# Properties predicted by machine learning for materials that may not exist (not simulated directly)

When As₁₈Bi₃₉S₄₃ glass is calculated with ML-HSE06 (remark: a learned potential made the glass), the predicted band gap excluding tail states is 1.84 eV.
When SiO₂-Sc₂O₃-Y₂O₃ glass (30.2 mol% Sc₂O₃ and 4 mol% Y₂O₃, balance SiO₂) is calculated with ML-HSE06 (remark: a learned potential made the glass), the predicted E_g (with band tails) is 5.60 eV.
We ran ML-r²SCAN on Al₂O₃-SiO₂-Sc₂O₃ glass (24.6 mol% SiO₂ and 9.6 mol% Sc₂O₃, balance Al₂O₃) (remark: a learned potential made the glass) and found that its predicted E_g (with band tails) is 4.28 eV.
When Si₀.₆₁Sc₀.₃₉OxNy glass (N/(N+O) = 0.39) is calculated with ML-r²SCAN (remark: a learned potential made the glass), the predicted E_g (with band tails) is 3.09 eV.
We ran ML-r2SCAN+D3 on Ga₁₁Ge₁₈Sb₃₇Se₂₁Te₁₃ glass (remark: a learned potential made the glass) and found that its predicted band gap excluding tail states is 1.12 eV.
We ran ML-r²SCAN on Mg₀.₅₇Si₀.₃₅La₀.₀₈OxNy glass (N/(N+O) = 0.3) (remark: a learned potential made the glass) and found that its predicted E_g (with band tails) is 3.00 eV.
We ran ML-r²SCAN on La₂O₃/Y₂O₃-doped SiO₂ glass (13.3 mol% La₂O₃ and 7.2 mol% Y₂O₃) (remark: a learned potential made the glass) and found that its predicted E_g (with band tails) is 4.58 eV.
When amorphous Al55As31La14 oxide is calculated with ML-HSE06 (remark: a learned potential made the glass), the predicted E_g (with band tails) is 5.10 eV.
When S₄₂Se₂₆Si₁₄Te₁₈ glass is calculated with ML-HSE06 (remark: a learned potential made the glass), the predicted band gap excluding tail states is 2.09 eV.
When Sb₁₂Te₈₈ glass is calculated with ML-r2SCAN+D3 (remark: a learned potential made the glass), the predicted band gap excluding tail states is 0.85 eV.
We ran ML-HSE06 on Ge₅₁Se₃₃Te₁₆ glass (remark: a learned potential made the glass) and found that its predicted band gap excluding tail states is 1.55 eV.
When Si₀.₇₈Y₀.₁₅Al₀.₀₇OxNy glass (N/(N+O) = 0.19) is calculated with ML-HSE06 (remark: a learned potential made the glass), the predicted E_g (with band tails) is 4.83 eV.
When amorphous La65Si35 oxynitride with 24% N is calculated with ML-r²SCAN (remark: a learned potential made the glass), the predicted E_g (with band tails) is 3.13 eV.
When As₁₂Ge₄₈Se₆Te₃₄ glass is calculated with ML-HSE06 (remark: a learned potential made the glass), the predicted band gap excluding tail states is 1.32 eV.
We ran ML-HSE06 on Si₀.₇₇Sc₀.₂₃OxNy glass (N/(N+O) = 0.39) (remark: a learned potential made the glass) and found that its predicted E_g (with band tails) is 4.19 eV.
When As₅Ge₂₇Se₄₂Te₂₆ glass is calculated with ML-HSE06 (remark: a learned potential made the glass), the predicted band gap excluding tail states is 1.74 eV.
When Si₀.₅₈La₀.₃₆Y₀.₀₆OxNy glass (N/(N+O) = 0.21) is calculated with ML-HSE06 (remark: a learned potential made the glass), the predicted E_g (with band tails) is 4.56 eV.
When Ga₀.₈₃La₀.₁₂Ti₀.₀₅OxNy glass (N/(N+O) = 0.12) is calculated with ML-r²SCAN (remark: a learned potential made the glass), the predicted E_g (with band tails) is 2.85 eV.
We ran ML-r2SCAN+D3 on Al₅Se₆₀Si₁₈Te₁₇ glass (remark: a learned potential made the glass) and found that its predicted band gap excluding tail states is 1.57 eV.
When Ge₀.₂₅Te₀.₇₅ glass is calculated with ML-HSE06 (remark: a learned potential made the glass), the predicted band gap excluding tail states is 1.23 eV.
When Sb₁₁Se₆₁Si₇Te₂₁ glass is calculated with ML-HSE06 (remark: a learned potential made the glass), the predicted band gap excluding tail states is 1.64 eV.
We ran ML-r²SCAN on Al₀.₅₄La₀.₄₆O₁.₅ glass (remark: a learned potential made the glass) and found that its predicted E_g (with band tails) is 4.07 eV.
We ran ML-HSE06 on amorphous Ge64Cu20La16 oxynitride with 39% N (remark: a learned potential made the glass) and found that its predicted E_g (with band tails) is 3.48 eV.
When Si₀.₃₆Al₀.₃₅Ta₀.₂₉OxNy glass (N/(N+O) = 0.07) is calculated with ML-r²SCAN (remark: a learned potential made the glass), the predicted E_g (with band tails) is 3.27 eV.
When La₂O₃-Al₂O₃-GeO₂ glass (27 mol% Al₂O₃ and 26.1 mol% GeO₂, balance La₂O₃) is calculated with ML-HSE06 (remark: a learned potential made the glass), the predicted E_g (with band tails) is 5.14 eV.
We ran ML-HSE06 on As₁₅Ge₁₃S₇₂ glass (remark: a learned potential made the glass) and found that its predicted band gap excluding tail states is 3.03 eV.
We ran ML-r²SCAN on Si₀.₆₄Al₀.₃₆OxNy glass (N/(N+O) = 0.35) (remark: a learned potential made the glass) and found that its predicted E_g (with band tails) is 3.63 eV.
When amorphous Sb72Sr28 oxide is calculated with ML-HSE06 (remark: a learned potential made the glass), the predicted E_g (with band tails) is 3.76 eV.
When Ge₃₀S₁₂Sb₁₀Te₄₈ glass is calculated with ML-HSE06 (remark: a learned potential made the glass), the predicted band gap excluding tail states is 1.38 eV.
When amorphous Al57Si37Sr6 oxynitride with 6% N is calculated with ML-r²SCAN (remark: a learned potential made the glass), the predicted E_g (with band tails) is 3.84 eV.
We ran ML-HSE06 on amorphous Se63Al26La11 oxynitride with 20% N (remark: a learned potential made the glass) and found that its predicted E_g (with band tails) is 3.76 eV.
We ran ML-HSE06 on As₃₃S₃₉Ta₂₈ glass (remark: a learned potential made the glass) and found that its predicted band gap excluding tail states is 2.35 eV.